Estimates for ideal, clean interfaces

According to ML-predicted r2SCAN+rVV10, the Pd5B2(100)/CuAl2(110) interface has an ideal work of separation of 3.56 J/m². At the ML-predicted r2SCAN+rVV10 level, Cmcm ScSi(111) on Pm-3m TbHg(100) shows an ideal work of separation of 2.37 J/m². According to ML-predicted r2SCAN+rVV10, Fm-3m LaH2(111) on Pnma ZrPtGe(101) has an ideal work of separation of 2.16 J/m². According to ML-predicted r2SCAN+rVV10, TiAl(101) on a Ta-terminated TaB2(0001) substrate (remark: this method has passed no lab check, and failed one on pairs that react) has an ideal work of separation of 4.6 J/m². At the ML-predicted r2SCAN+rVV10 level, the NiS(02-21)/Co2AlSi2(11-20) interface shows an ideal work of separation of 2.07 J/m². According to ML-predicted r2SCAN+rVV10, Pnma Ca2Si(001) on R-3m KNdTe2(0001) has an ideal work of separation of 0.63 J/m². At the ML-predicted r2SCAN+rVV10 level, the Pt2Te3(0001)/ScNi2(100) interface shows an ideal work of separation of 2.06 J/m². At the ML-predicted r2SCAN+rVV10 level, the AuSn4(010)/YPt2(111) interface shows an ideal work of separation of 2.22 J/m². At the ML-predicted r2SCAN+rVV10 level, the LaSeF(10-12)/Ca3PN(110) interface shows an ideal work of separation of 1.36 J/m². According to ML-predicted r2SCAN+rVV10, I4/mcm CoSn2(110) on Fm-3m Pt(100) has an ideal work of separation of 3.61 J/m². At the ML-predicted r2SCAN+rVV10 level, the MgI2(01-11)/CaS(100) interface shows an ideal work of separation of 0.58 J/m². According to ML-predicted r2SCAN+rVV10, the PtCoO2(0001)/CuAlTe2(001) interface (remark: this method failed a lab check: work of separation) has an ideal work of separation of 3.56 J/m². At the ML-predicted r2SCAN+rVV10 level, P6/mmm NbAu2(10-11) on P63mc CdSe(10-10) (remark: this method failed a lab check: work of separation) shows an ideal work of separation of 1.29 J/m². According to ML-predicted r2SCAN+rVV10, the ThN(100)/ZnCr2O4(100) interface (remark: this method failed a lab check: work of separation) has an ideal work of separation of 3.34 J/m². At the ML-predicted r2SCAN+rVV10 level, the PtSn(10-10)/Nb3Si2(100) interface shows an ideal work of separation of 2.73 J/m². According to ML-predicted r2SCAN+rVV10, the Pt3Ge(112)/BaSiN2(010) interface (remark: this method failed a lab check: work of separation) has an ideal work of separation of 1.48 J/m². At the ML-predicted r2SCAN+rVV10 level, Os(0001) on a PbF2(111) substrate (remark: this method failed a lab check: a work of adhesion's change between two substrates) shows an ideal work of separation of 1.04 J/m². At the ML-predicted r2SCAN+rVV10 level, the Si(110)/RbBr(110) interface shows an ideal work of separation of 0.35 J/m². At the ML-predicted r2SCAN+rVV10 level, the PaAs(100)/Hf2Si(001) interface shows an ideal work of separation of 2.99 J/m². At the ML-predicted r2SCAN+rVV10 level, the YPt2(100)/SmRh(100) interface shows an ideal work of separation of 3.78 J/m². According to ML-predicted r2SCAN+rVV10, the Ta5B6(010)/MgAu(111) interface has an ideal work of separation of 2.9 J/m². At the ML-predicted r2SCAN+rVV10 level, the PdHg(111)/Bi2Te3(0001) interface (remark: this method failed a lab check: work of separation) shows an ideal work of separation of 0.94 J/m². At the ML-predicted r2SCAN+rVV10 level, Fm-3m Rh(100) on P-31m CdAs2O6(10-12) (remark: this method failed a lab check: work of separation) shows an ideal work of separation of 1.8 J/m². According to ML-predicted r2SCAN+rVV10, the ScNi2(100)/hexagonal Co(0001) interface has an ideal work of separation of 3.73 J/m².